Estimated by a model fitted to DFT

compound, symmetry, system, method, migration barrier [eV]
zinc-blende GaP, -, "interstitial tungsten (W_i) diffusion, neutral charge state", ML-estimated HSE, 1.28
wurtzite GaN, -, "interstitial iron (Fe_i) diffusion, neutral charge state", estimated r²SCAN, 0.91
fluorite-type CoSi2, -, diffusion of silicon-site oxygen via silicon vacancies, surrogate r²SCAN, 1.93
tetragonal SnO, -, "interstitial germanium (Ge_i) diffusion, 2+ charge state", ML-HSE, 0.97
corundum Al2O3, -, "diffusion of oxygen-site selenium via oxygen vacancies, 2+ charge state", ML-estimated r²SCAN, 2.63
ZnTe, F-43m, "C migration by the interstitial mechanism, zinc-blende, charge 0", surrogate r²SCAN, 0.65
rock-salt MgO, -, "interstitial germanium (Ge_i) diffusion, 2- charge state", estimated r²SCAN, 1.17
Cu2O, Pn-3m, "Ni migration by the interstitial mechanism, cuprite, charge +2", ML-r²SCAN, 0.77
zircon-type HfSiO4, -, "interstitial arsenic (As_i) diffusion, 5+ charge state", surrogate r²SCAN, 1.73
4H-SiC, -, "diffusion of carbon-site hafnium via carbon vacancies, neutral charge state", ML-predicted HSE, 5.14
hcp Ti, -, diffusion of titanium-site fluorine via titanium vacancies, estimated r²SCAN, 1.26
orthorhombic Si2N2O, -, "interstitial bismuth (Bi_i) diffusion, 1+ charge state", estimated r²SCAN, 0.95
rutile TiO2, -, "interstitial phosphorus (P_i) diffusion, 3+ charge state", ML-estimated r²SCAN, 1.36
fcc Pt, -, diffusion of platinum-site nitrogen via platinum vacancies, ML-r²SCAN, 0.96
zinc-blende CdTe, -, "interstitial vanadium diffusion, 2+ charge state", estimated r²SCAN, 0.98
wurtzite BeO, -, "interstitial chromium (Cr_i) diffusion, neutral charge state", ML-predicted r²SCAN, 1.17
orthorhombic YF3, -, "interstitial tantalum (Ta_i) diffusion, 1+ charge state", surrogate HSE, 1.54
diamond-cubic Si, -, "diffusion of silicon-site ruthenium via silicon vacancies, 1- charge state", ML-r²SCAN, 1.42
zinc-blende GaAs, -, "interstitial iron (Fe_i) diffusion, 2+ charge state", estimated HSE, 0.63
wurtzite ZnO, -, "interstitial palladium (Pd_i) diffusion, 3+ charge state", ML-predicted r²SCAN, 0.95
bcc Ta, -, diffusion of tantalum-site iron via tantalum vacancies, ML-r²SCAN, 1.31
rutile SnO2, -, "interstitial chromium (Cr_i) diffusion, 1+ charge state", ML-predicted HSE, 0.41
La2O3, P-3m1, "Si migration by the interstitial mechanism, hexagonal, charge +2", ML-estimated r²SCAN, 1.66
zinc-blende ZnSe, -, "interstitial phosphorus (P_i) diffusion, neutral charge state", estimated r²SCAN, 0.69